## SrGa<sub>4</sub>SnTe<sub>8</sub> in I-42m
ML-DFT (r2SCAN) results
remark: without LO-TO splitting
highest zone-center phonon frequency: 220 cm-1

## ErPtF<sub>7</sub> in P2<sub>1</sub>
ML-r2SCAN0 results
remark: without LO-TO splitting
highest zone-center phonon frequency: 689 cm-1

## Ba<sub>4</sub>Ti<sub>3</sub>O<sub>10</sub> in Pbca
ML-DFT (r2SCAN) results
remark: without LO-TO splitting
highest zone-center phonon frequency: 777 cm-1

## LaMg in Pm-3m
ML-DFT (r2SCAN) results
remark: without LO-TO splitting
highest zone-center phonon frequency: 189 cm-1

## Sn2(PO4)Br in Ama2
ML-DFT (r2SCAN) results
remark: without LO-TO splitting
highest zone-center phonon frequency: 1089 cm-1

## CaCoSiO<sub>4</sub> in P-1
ML-r2SCAN+U results
remark: without LO-TO splitting
highest zone-center phonon frequency: 994 cm-1

## KOH·H<sub>2</sub>O in C2/m
ML-r2SCAN+rVV10 results
remark: without LO-TO splitting
highest zone-center phonon frequency: 3718 cm-1

## CuPoSb<sub>6</sub>O<sub>12</sub> in P-3
ML-r2SCAN+rVV10 results
remark: without LO-TO splitting
highest zone-center phonon frequency: 726 cm-1

## Zn<sub>6</sub>Fe<sub>3</sub>Cu<sub>3</sub>Pt<sub>3</sub>O<sub>22</sub> in Cmm2
ML-r2SCAN+U results
remark: without LO-TO splitting
highest zone-center phonon frequency: 680 cm-1

## Sr<sub>3</sub>BO<sub>4</sub>F in I4/mcm
ML-DFT (r2SCAN) results
remark: without LO-TO splitting
highest zone-center phonon frequency: 1148 cm-1

## AgBaPS4 in Pnma
ML-r2SCAN+rVV10 results
remark: without LO-TO splitting
highest zone-center phonon frequency: 567 cm-1

## SrMg<sub>2</sub>Ti<sub>2</sub>O<sub>7</sub> in P6/mcc
ML-hybrid DFT (HSE06) results
remark: without LO-TO splitting
highest zone-center phonon frequency: 858 cm-1

## Na<sub>4</sub>NbSn<sub>6</sub>OF<sub>21</sub> in P-1
ML-DFT (r2SCAN) results
remark: without LO-TO splitting
highest zone-center phonon frequency: 676 cm-1

## Zn4InCuSe4S2 in Cc
ML-DFT (r2SCAN) results
remark: without LO-TO splitting
highest zone-center phonon frequency: 308 cm-1

## K<sub>2</sub>NaCuGeSi<sub>3</sub> in Pmn2<sub>1</sub>
ML-DFT (r2SCAN) results
remark: without LO-TO splitting
highest zone-center phonon frequency: 456 cm-1

## K7Eu14Ga10NiO31 in I-42m
ML-DFT (r2SCAN) results
remark: without LO-TO splitting
highest zone-center phonon frequency: 682 cm-1

## Na2N2O3·H2O in Pbcm
ML-DFT (r2SCAN) results
remark: without LO-TO splitting
highest zone-center phonon frequency: 3416 cm-1

## BaCa2O3 in P63/mmc
ML-DFT (r2SCAN) results
remark: without LO-TO splitting
highest zone-center phonon frequency: 505 cm-1

## Cs<sub>2</sub>Ba<sub>2</sub>(CO<sub>3</sub>)<sub>3</sub> in I2<sub>1</sub>3
ML-DFT (r2SCAN) results
remark: without LO-TO splitting
highest zone-center phonon frequency: 1490 cm-1

## K2Zn3Ga2GeF16 in C2/m
ML-DFT (r2SCAN) results
remark: without LO-TO splitting
highest zone-center phonon frequency: 575 cm-1

## NaAlVTcO<sub>8</sub> in P-1
ML-DFT (r2SCAN) results
remark: without LO-TO splitting
highest zone-center phonon frequency: 1027 cm-1

## KBiTiVO<sub>6</sub> in Pma2
ML-DFT (r2SCAN) results
remark: without LO-TO splitting
highest zone-center phonon frequency: 905 cm-1

## SrZn<sub>2</sub>Sn<sub>2</sub> in I4/mmm
ML-DFT (r2SCAN) results
remark: without LO-TO splitting
highest zone-center phonon frequency: 183 cm-1

## AgBS<sub>2</sub> in Pna2<sub>1</sub>
ML-hybrid DFT (HSE06) results
remark: without LO-TO splitting
highest zone-center phonon frequency: 714 cm-1

## Y3RuO7 in C2221
ML-DFT (r2SCAN) results
remark: without LO-TO splitting
highest zone-center phonon frequency: 801 cm-1

## ordered CuTe<sub>0.5</sub>S<sub>0.5</sub> in Pca2<sub>1</sub>
ML-DFT (r2SCAN) results
remark: without LO-TO splitting
highest zone-center phonon frequency: 314 cm-1

## KFeF3 in Cmmm
ML-r2SCAN+U results
remark: without LO-TO splitting
highest zone-center phonon frequency: 473 cm-1

## Tl2SrO2 in R-3m
ML-DFT (r2SCAN) results
remark: without LO-TO splitting
highest zone-center phonon frequency: 388 cm-1

## ordered InTe<sub>0.75</sub>S<sub>0.25</sub> in P6<sub>3</sub>mc
ML-DFT (r2SCAN) results
remark: without LO-TO splitting
highest zone-center phonon frequency: 270 cm-1

## LiCd<sub>3</sub>SbO<sub>6</sub> in R-3c
ML-DFT (r2SCAN) results
remark: without LO-TO splitting
highest zone-center phonon frequency: 670 cm-1

## Hf<sub>2</sub>MnO<sub>6</sub> in Pbcn
ML-r2SCANh results
remark: without LO-TO splitting
highest zone-center phonon frequency: 807 cm-1

## RbBa<sub>2</sub>Nb<sub>3</sub>O<sub>10</sub> in Pna2<sub>1</sub>
ML-DFT (r2SCAN) results
remark: without LO-TO splitting
highest zone-center phonon frequency: 896 cm-1